Crystal; Symmetry; Method; Remark; Result
Ga3Co2Cu; P4/mmm; ML-r²SCAN; -; lowest Drude plasma frequency 3.66 eV
Pt7Ni; I4/mmm; ML-r²SCAN; probably metallic, and in good metals electrons carry most of the heat; theoretical minimum κ_L 0.753 W/m·K